{"compound": "amorphous tin-antimony-tellurium (15 at.% Sn, 38 at.% Sb and 47 at.% Te)", "method": "ML-r²SCAN with HSE06's shift", "remark": "a learned potential made the glass; this method failed a lab check", "estimated Tauc gap energy ET [eV]": 0.42}
{"compound": "LaRu2N6", "space_group": "P-31m", "method": "ML-r2SCAN", "shear modulus [GPa]": 55}
{"compound": "Li2TlSbBr6", "space_group": "R-3", "method": "ML-HSE06", "ε_inf": 4.17}
{"compound": "La2As", "space_group": "I4/mmm", "method": "ML-PBEsol+SOC", "intrinsic resistivity at 300 K [μΩ·cm]": 78}
{"compound": "tetragonal BiMgAlS4", "space_group": "No. 126", "method": "ML-HSE06", "estimated band gap [eV]": 2.14}
{"compound": "Fm-3m ScN(100) on P42/m PdS(001)", "method": "ML-r²SCAN+rVV10", "remark": "this method failed a lab check", "work of separation per unit area [J/m²]": 1.19}
{"compound": "tetragonal Ta3Nb4Sn", "space_group": "No. 123", "method": "ML-r2SCAN", "formation enthalpy [eV per atom]": -0.04}
{"compound": "Zr5GeTeC2", "space_group": "Cmcm", "method": "ML-r2SCAN", "intrinsic resistivity at 300 K [μΩ·cm]": 43.9}
{"compound": "Pm-3m HfRu(110) on P-42m AgIn5Se8(001)", "method": "ML-r²SCAN+rVV10 with HSE06 band edges", "remark": "this method failed a lab check", "barrier height ΦBn [eV]": 0.62}
{"compound": "orthorhombic ordered Cd0.75Zn0.25O", "space_group": "No. 31", "system": "at 300 K", "method": "ML-r2SCAN", "phonon thermal conductivity of the isotopically pure crystal [W/(m·K)]": 7.1}
{"compound": "monoclinic Cs2TlLaBr6", "space_group": "No. 14", "method": "ML-r²SCAN+rVV10", "mh* [mₑ]": 1.28}
{"compound": "trigonal KCeCr2O8", "space_group": "No. 164", "method": "ML-r²SCAN+U", "formation enthalpy [eV per atom]": -2.34}
{"compound": "NaBrCl4", "space_group": "P63", "method": "ML-r2SCAN", "me* [mₑ]": 2.20}
{"compound": "TiN(001)–PtCoO2(01−12) interface", "method": "ML-r²SCAN+rVV10", "remark": "this method failed a lab check", "interface separation energy [J/m²]": 2.16}
{"compound": "BaMg5In3WN7", "space_group": "P2/m", "method": "ML-GW (G₀W₀@r²SCAN)", "estimated band gap [eV]": 1.15}
{"compound": "tetragonal Al3Ru2Cu", "space_group": "No. 123", "method": "ML-r2SCAN", "formation enthalpy [eV per atom]": -0.60}